Surrogate-model predictions

1. tetragonal SrTiO3, interstitial Cu paired with Na at a site normally held by Sr at nearest-neighbour distance: ML-HSE06 Fermi-level-dependent binding energy at mid-gap 0.29 eV
2. monoclinic HfO2 (space group P21/c), interstitial Li atom as a nearest neighbour of Ta occupying one Hf site: surrogate HSE06 (remark: shallow levels aren't counted) ε(0/-1) measured down from the conduction band edge 0.11 eV
3. 4H-SiC, Be atom occupying a C site next to O replacing a C atom: ML-predicted HSE06 (remark: shallow levels aren't counted) transition level above valence band (0/-1) 2.96 eV
4. wurtzite GaN (space group P63mc), Ag on Ga's site next to Mn on Ga's site: ML-HSE06 (remark: shallow levels aren't counted) location of ε(-1/-2) above the valence band edge 1.93 eV
5. CaF2, Nb_Ca-V_Ca pair, q = -2, fluorite-type: surrogate r2SCAN energy barrier for diffusion (excluding formation) 2.42 eV
6. Hf0.5Zr0.5O2 in hafnia's polar orthorhombic form, with Hf and Zr in alternate (001) planes, Sr at a site normally held by Hf with Ti on the Hf sublattice as its nearest neighbour: ML-estimated HSE06 binding energy (attraction positive) for Sr_Hf(+1) + Ti_Hf(0) → Sr_Hf–Ti_Hf(+1) 0.64 eV
7. AlN (space group P63mc), -1 state of Sb_Al + V_Al complex, wurtzite: surrogate r2SCAN energy barrier for diffusion (excluding formation) 2.96 eV
8. C, substitutional Fe on the C sublattice diffusing with a C vacancy in the 0 charge state, diamond-cubic: surrogate r2SCAN energy barrier for diffusion (excluding formation) 7.67 eV
9. beta-Ga2O3 (space group C2/m), nearest-neighbour configuration of an extra Fe atom between lattice sites and an interstitial Cu atom: ML-estimated HSE06 (remark: shallow levels aren't counted) CBM-referenced depth of ε(+3/+2) 2.44 eV
10. alpha-quartz SiO2 (space group P3221), P at a site normally held by Si paired with S on the O sublattice at nearest-neighbour distance: ML-HSE06 (remark: shallow levels aren't counted) +1/-1 thermodynamic level (from VBM) 5.55 eV
11. zinc-blende GaSb, K atom occupying a Ga site next to a Na_i interstitial: ML-HSE06 binding energy for all-neutral constituents 1.03 eV
12. molybdenite (MoS2) (space group P63/mmc), Y-on-Mo substitution and W at a site normally held by Mo side by side: ML-estimated HSE06 reaction energy gain for W_Mo(0) + Y_Mo(-2) → W_Mo–Y_Mo(-2) -0.03 eV